{"formula": "BaAgScSe3", "sg": "P21/m", "case": "nitrogen on the selenium site", "xc": "ML-DD-RSH-CAM", "remark": "further charges may be stable", "(0/-1) level relative to the valence band maximum [eV]": 0.1}
{"formula": "TlTaS3", "sg": "Pnma", "case": "tungsten on the tantalum site", "xc": "ML-DFT-HSE06", "remark": "further charges may be stable", "(0/-1) level relative to the valence band maximum [eV]": 1.0}
{"formula": "Sr2Co3O8", "sg": "R-3m", "case": "iridium on the cobalt site", "xc": "ML-DFT-r2SCAN", "remark": "further charges may be stable", "(0/-1) level relative to the valence band maximum [eV]": 1.9}
{"formula": "ScPSe3S", "sg": "P-1", "case": "N on S's site", "xc": "ML-DFT-HSE06", "remark": "further charges may be stable", "(0/-1) level relative to the valence band maximum [eV]": 0.7}
{"formula": "Lu5GaS9", "sg": "P-1", "case": "Zr on Lu's site", "xc": "ML-r2SCAN with HSE06 band edges", "remark": "further charges may be stable", "(0/-1) level relative to the valence band maximum [eV]": 2.8}
{"formula": "ZnS (zinc(II) sulfide)", "sg": "F-43m", "case": "chlorine on the sulfur site", "xc": "ML-r2SCAN with HSE06 band edges", "remark": "further charges may be stable", "(0/-1) level relative to the valence band maximum [eV]": 3.3}
{"formula": "Li2Sr2Al(PO4)3", "sg": "P21/c", "case": "chlorine on the oxygen site", "xc": "ML-DD-RSH-CAM", "remark": "further charges may be stable", "(0/-1) level relative to the valence band maximum [eV]": 6.8}
{"formula": "ScNiBi", "sg": "F-43m", "case": "magnesium on the bismuth site", "xc": "ML-DFT-HSE06", "remark": "further charges may be stable", "(0/-1) level relative to the valence band maximum [eV]": 0.0}
{"formula": "Tl2Sc2ZrSe6", "sg": "C2/m", "case": "nickel on the thallium site", "xc": "ML-DFT-HSE06", "remark": "further charges may be stable", "(0/-1) level relative to the valence band maximum [eV]": 0.6}
{"formula": "Na2MnSn2S6", "sg": "I-42m", "case": "strontium on the sodium site", "xc": "ML-r2SCAN+rVV10 with HSE06 band edges", "remark": "further charges may be stable", "(0/-1) level relative to the valence band maximum [eV]": 2.3}
{"formula": "InGa2Sb3", "sg": "Cc", "case": "vacancy on the indium sublattice", "xc": "ML-r2SCAN+rVV10 with HSE06 band edges", "remark": "further charges may be stable", "(0/-1) level relative to the valence band maximum [eV]": 0.0}
{"formula": "CuAlSeS", "sg": "I212121", "case": "As on Se's site", "xc": "ML-r2SCAN with HSE06 band edges", "remark": "further charges may be stable", "(0/-1) level relative to the valence band maximum [eV]": 1.0}
{"formula": "cubic zirconium oxysulfide", "case": "niobium on the zirconium site", "xc": "ML-r2SCAN with HSE06 band edges", "remark": "further charges may be stable", "(0/-1) level relative to the valence band maximum [eV]": 2.6}
{"formula": "TiS2 (titanium(IV) sulfide)", "sg": "R-3m", "case": "chlorine on the sulfur site", "xc": "ML-r2SCAN+rVV10 with HSE06 band edges", "remark": "further charges may be stable", "(0/-1) level relative to the valence band maximum [eV]": 0.7}
{"formula": "Y2Mo3O12 (yttrium molybdate)", "sg": "Pba2", "case": "hydrogen at an interstitial site", "xc": "ML-r2SCAN with HSE06 band edges", "remark": "further charges may be stable", "(0/-1) level relative to the valence band maximum [eV]": 4.7}
{"formula": "ZnAl2S4 (zinc thioaluminate)", "sg": "I-4", "case": "lithium on the zinc site", "xc": "ML-DD-RSH-CAM", "remark": "further charges may be stable", "(0/-1) level relative to the valence band maximum [eV]": 1.1}
{"formula": "GaAlAs2", "sg": "I-42d", "case": "Rh on As's site", "xc": "ML-DFT-HSE06", "remark": "further charges may be stable", "(0/-1) level relative to the valence band maximum [eV]": 0.9}
{"formula": "AgInSe2", "sg": "I-42d", "case": "Sn on In's site", "xc": "ML-r2SCAN with HSE06 band edges", "remark": "further charges may be stable", "(0/-1) level relative to the valence band maximum [eV]": 1.2}
{"formula": "Y2Be9BP9", "sg": "Cm", "case": "Be on P's site", "xc": "ML-r2SCAN with HSE06 band edges", "remark": "further charges may be stable", "(0/-1) level relative to the valence band maximum [eV]": 0.5}
{"formula": "moskvinite-(Y) (KNa2YSi6O15)", "case": "aluminum on the silicon site", "xc": "ML-DFT-HSE06", "remark": "further charges may be stable", "(0/-1) level relative to the valence band maximum [eV]": 1.3}
{"formula": "InO (indium monoxide)", "sg": "P63mc", "case": "vacancy on the oxygen sublattice", "xc": "ML-PBE0", "remark": "further charges may be stable", "(0/-1) level relative to the valence band maximum [eV]": 1.7}
{"formula": "BeGe2P2", "sg": "F222", "case": "aluminum on the beryllium site", "xc": "ML-DFT-HSE06", "remark": "further charges may be stable", "(0/-1) level relative to the valence band maximum [eV]": 1.3}
{"formula": "Ba2AlGeN", "sg": "P21/m", "case": "vacancy on the barium sublattice", "xc": "ML-r2SCAN+rVV10 with HSE06 band edges", "remark": "further charges may be stable", "(0/-1) level relative to the valence band maximum [eV]": 0.0}
{"formula": "CuBeGaSe3", "sg": "Cm", "case": "nitrogen on the selenium site", "xc": "ML-DD-RSH-CAM", "remark": "further charges may be stable", "(0/-1) level relative to the valence band maximum [eV]": 0.3}